Surrogate-model predictions for known or invented materials:

When tetragonal CsKRbP in P-42m is calculated with ML-r2SCAN+rVV10, the m_h* is 1.73 mₑ.
We ran an ML model of the study of a defect (r2SCAN, against HSE06's band edges) on O on N's site in MgBeSi2N4 in I-4 (remark: further charges may be stable) and found that its defect formation energy for a midgap Fermi level, minimized over the allowed atomic chemical potentials is 0.09 eV.
When a neutral Te vacancy in rhombohedral DyYTe3 in R3m (in the tellurium-rich limit) is calculated with ML-r2SCAN+rVV10, the formation energy is 3.78 eV.
When a neutral Ga vacancy in monoclinic V8GaC4 in C2/m (in the gallium-rich limit) is calculated with ML-DFT-LDA, the formation energy is 3.34 eV.
We ran ML-r2SCAN meta-GGA on orthorhombic Li2BON in Pmmn and found that its incompressibility is 83 GPa.
We ran ML-r2SCAN+rVV10 with HSE06 band edges on the Pt2Si3 (0001)/Mg3P2 (110) contact (remark: this method failed a lab check) and found that its Schottky barrier Φ_n is 0.57 eV.
We ran ML-r2SCAN meta-GGA on Pb2CdO4 in I41/amd (at 300 K) and found that its lattice thermal conductivity κ_pure of isotopically pure material is 2.79 W m-1 K-1.
When a neutral Sr vacancy in triclinic Sr5Zr4Sc6N15 in P-1 (in the strontium-rich limit) is calculated with ML-r2SCAN meta-GGA, the formation energy is 3.80 eV.